## Ca₂BiSbO₆ (R3, No. 146)
ML-r2SCAN results
remark: without LO-TO splitting
maximum zone-center phonon frequency (no LO-TO splitting): 655 cm^-1

## Hg₆Mg₂ZrTi₇O₂₄ (R3, No. 146)
ML-r2SCANh results
remark: without LO-TO splitting
maximum zone-center phonon frequency (no LO-TO splitting): 782 cm^-1

## gadolinium iron oxide (Gd₃FeO₆) (Cmc2₁, No. 36)
ML-r2SCAN results
remark: without LO-TO splitting
maximum zone-center phonon frequency (no LO-TO splitting): 647 cm^-1

## AgHfO(AsO₄) (C2/c, No. 15)
ML-r2SCAN results
remark: without LO-TO splitting
maximum zone-center phonon frequency (no LO-TO splitting): 906 cm^-1

## Y₂ThGeON₄ (I4/mcm, No. 140)
ML-HSEsol results
remark: without LO-TO splitting
maximum zone-center phonon frequency (no LO-TO splitting): 809 cm^-1

## Ti₇Ge₃O₂₀ (Cmmm, No. 65)
ML-r2SCAN results
remark: without LO-TO splitting
maximum zone-center phonon frequency (no LO-TO splitting): 836 cm^-1

## Sm8Hf6Sc3Ge9 (R-3c)
ML-r2SCAN results
remark: without LO-TO splitting
maximum zone-center phonon frequency (no LO-TO splitting): 239 cm^-1

## copper cadmium indium sulfide (CuCd₂InS₄) (I4̄2m, No. 121)
ML-r2SCAN results
remark: without LO-TO splitting
maximum zone-center phonon frequency (no LO-TO splitting): 309 cm^-1